Properties predicted by machine learning for possibly hypothetical materials:

Task: estimate the ML-r2SCAN result for AgGaAl2Mg2As3Se7 (P-1).
Answer: r2SCAN gap without SOC 0.7 eV

Q: What does ML-r2SCAN give for Cd3O2Br2 (P21/c)?
A: The r2SCAN gap without SOC is 1.5 eV.

Task: estimate the ML-r2SCAN result for HgBr (I4/mmm).
Answer: r2SCAN gap without SOC 2.2 eV

Task: estimate the ML-r2SCAN result for Ag6Rb3Cs3Se4S2 (P42/m).
Answer: r2SCAN gap without SOC 1.7 eV

Q: What does ML-r2SCAN give for Cs4K4SiSnGe2Se12 (P-1)?
A: The r2SCAN gap without SOC is 2.2 eV.

Q: What does ML-r2SCAN give for C13H13ErN2O3 (P21) (remark: 4f levels left out)?
A: The r2SCAN gap without SOC is 3.2 eV.

Q: What does ML-r2SCAN give for PaSe2O6F (C2/c)?
A: The r2SCAN gap without SOC is 3.0 eV.

Q: What does ML-r2SCAN give for UKRbO4 (I4mm)?
A: The r2SCAN gap without SOC is 2.2 eV.

Task: estimate the ML-r2SCAN result for ScBa2Cl7 (P21/c).
Answer: r2SCAN gap without SOC 4.1 eV

Task: estimate the ML-r2SCAN result for BiIrZr (F-43m).
Answer: r2SCAN gap without SOC 0.8 eV

Task: estimate the ML-r2SCAN result for NiYCsSe3 (P21/m).
Answer: r2SCAN gap without SOC 0.6 eV

Q: What does ML-r2SCAN give for Lu4Si3S12 (R3c)?
A: The r2SCAN gap without SOC is 2.7 eV.

Q: What does ML-r2SCAN give for Cs3V3Ga3Pb2Cl13 (C2/m)?
A: The r2SCAN gap without SOC is 1.5 eV.

Task: estimate the ML-r2SCAN result for Hg2Cd2V2O9 (C2/c).
Answer: r2SCAN gap without SOC 2.3 eV

Task: estimate the ML-r2SCAN result for Ca2Mg5Si8O22(OH)2 (C2/m).
Answer: r2SCAN gap without SOC 5.7 eV

Q: What does ML-r2SCAN give for Zn2Be2CsAs2P (R-3m)?
A: The r2SCAN gap without SOC is 0.9 eV.